# Estimates from a network trained on simulations for real and hypothetical materials (not first-principles results)

Ge8Se7S [Cc]
functional: ML-r²SCAN
effective mass of holes: 0.75 m0

Rb3Fe2CuSb3S10 [C2/c]
functional: ML-r2SCAN+rVV10
effective mass of holes: 5.8 m0

hexagonal K2 Ra1 Sn1 Te4 [P63/mmc]
functional: ML-r2SCAN+rVV10
effective mass of holes: 0.92 m0

trigonal CaMg2N2 (calcium magnesium nitride) [P-3m1]
functional: ML-r2SCAN+rVV10, without spin-orbit coupling, averaged at 300 K, over all directions
direction-averaged hole mass: 1.13 m0

trigonal Ac2 Br12 Fr4 I1 K3 [P3]
functional: ML-r2SCAN+rVV10
effective mass of holes: 7.5 m0

orthorhombic Cd3 S2 Se1 [Cmcm]
functional: ML-HSE06+SOC
effective mass of holes: 0.73 m0

triclinic MgClF (magnesium chloride fluoride) [P1]
functional: ML-r2SCAN+rVV10
effective mass of holes: 3.7 m0

orthorhombic Ca1 Co8 F20 Pb1 [Amm2]
functional: ML-r2SCAN+U
effective mass of holes: 24.7 m0

tetragonal Cl7 K3 Mn2 [I4/mmm]
functional: ML-r2SCAN+U+rVV10
effective mass of holes: 6.1 m0

monoclinic Bi1 In3 Se4 [Cc]
functional: ML-r2SCAN+rVV10
effective mass of holes: 1.16 m0

rhombohedral Ca1 In2 O6 Ti1 [R3]
functional: ML-r²SCAN
effective mass of holes: 5.2 m0

monoclinic Br7 Cs1 Hg3 [C2/m]
functional: ML-r2SCAN+rVV10
effective mass of holes: 2.02 m0